Estimated by a model fitted to DFT

We ran surrogate r²SCAN+rVV10 on the SrTiO3 (100)/AgAlS2 (101) interface and found that its ideal work of separation is 0.88 J/m^2.
We ran surrogate r²SCAN+rVV10 on the CsS (010)/HgI2 (001) interface and found that its ideal work of separation is 0.25 J/m^2.
We ran surrogate r²SCAN+rVV10 on the Ta3AlC2 (0001)/NiSi2 (111) interface and found that its ideal work of separation is 3.81 J/m^2.
We ran surrogate r²SCAN+rVV10 on Im-3m Nb(100) on I4/m Zr5Te4(100) and found that its ideal work of separation is 1.89 J/m^2.
We ran surrogate r²SCAN+rVV10 on the Ba2ZnBi2 (010)/SrWO4 (101) interface and found that its ideal work of separation is 0.62 J/m^2.
When the PtAl (100)/YMg (110) interface is calculated with surrogate r²SCAN+rVV10, the ideal work of separation is 2.71 J/m^2.
When the Ni3Si (111)/Nb5Ge3 (110) interface is calculated with surrogate r²SCAN+rVV10, the ideal work of separation is 4.14 J/m^2.
When the interface between Ce (111) and polar orthorhombic hafnia-structured HfO2 (210) is calculated with surrogate r²SCAN+rVV10 (remark: this method failed a lab check: a work of adhesion's change between two substrates), the ideal work of separation is 1.95 J/m^2.
When the IrF3 (01-12)/SrCaSi (001) interface is calculated with surrogate r²SCAN+rVV10, the ideal work of separation is 2.9 J/m^2.
We ran surrogate r²SCAN+rVV10 on the PrB6 (111)/K2Te (111) interface (remark: this method failed a lab check: work of separation) and found that its ideal work of separation is 0.57 J/m^2.
We ran surrogate r²SCAN+rVV10 on the Cu (100)/PaN (100) interface and found that its ideal work of separation is 2.49 J/m^2.
We ran surrogate r²SCAN+rVV10 on Im-3m V(110) on Pnnm FeSe2(010) (remark: this method failed a lab check: work of separation) and found that its ideal work of separation is 3.03 J/m^2.